Estimated by a model fitted to DFT

Os (10-11) (P6_3/mmc) on top of Y6WO12 (10-11) (R-3)
functional: ML-predicted r2SCAN+rVV10
remark: this method failed a lab check: work of separation
work of separation: 2.42 J m⁻²

scheelite-type PbWO4 (001)/AgMg (110) interface
functional: ML-predicted r2SCAN+rVV10
remark: this method failed a lab check: a work of adhesion's change between two substrates
work of separation: 0.88 J m⁻²

I4/mmm NbGa3(101) on P-6m2 WC(11-20)
functional: ML-predicted r2SCAN+rVV10
work of separation: 3.75 J m⁻²

LaMg (110) (Pm-3m) on top of NbC (100) (Fm-3m)
functional: ML-predicted r2SCAN+rVV10
work of separation: 2.13 J m⁻²

PtTe2 (0001) (P-3m1) on top of Pt2Ge3 (001) (Pnma)
functional: ML-predicted r2SCAN+rVV10
work of separation: 0.84 J m⁻²

R-3m PtCoO2(01-12) on I4/mmm MoSi2(101)
functional: ML-predicted r2SCAN+rVV10
work of separation: 2.82 J m⁻²

Cmce Ga(100) on Pna21 ZnCl2(100)
functional: ML-predicted r2SCAN+rVV10
remark: this method failed a lab check: work of separation
work of separation: 0.62 J m⁻²

NiB (111) (Cmcm) on top of ZrNi3 (10-10) (P6_3/mmc)
functional: ML-predicted r2SCAN+rVV10
work of separation: 4.24 J m⁻²

Ag2ZnSnS4 (001) (I-42m) on top of YScO3 (100) (Pnma)
functional: ML-predicted r2SCAN+rVV10
work of separation: 0.64 J m⁻²

ZrRu (100) (Pm-3m) on top of Sc3InN (110) (Pm-3m)
functional: ML-predicted r2SCAN+rVV10
work of separation: 3.27 J m⁻²

Si (111) (Fd-3m) on top of BiO2 (001) (C2/c)
functional: ML-predicted r2SCAN+rVV10
work of separation: 3.66 J m⁻²

Zr (0001) (P6_3/mmc) on top of ZnSnO3 (11-20) (R3c)
functional: ML-predicted r2SCAN+rVV10
remark: this method failed a lab check: work of separation
work of separation: 4.84 J m⁻²

Cr3Si (110) (Pm-3n) on top of TiC (100) (Fm-3m)
functional: ML-predicted r2SCAN+rVV10
work of separation: 4.17 J m⁻²

BaMg2P2 (0001) (P-3m1) on top of Cs2SnCl6 (111) (Fm-3m)
functional: ML-predicted r2SCAN+rVV10
work of separation: 0.52 J m⁻²

sinoite-type Si2N2O (010)/Ba (110) interface
functional: ML-predicted r2SCAN+rVV10
remark: this method failed its lab check
work of separation: 2.15 J m⁻²

Hf3Al3C5 (0001) (P6_3/mmc) on top of CaCO3 (0001) (R-3c)
functional: ML-predicted r2SCAN+rVV10
remark: this method failed a lab check: work of separation
work of separation: 1.45 J m⁻²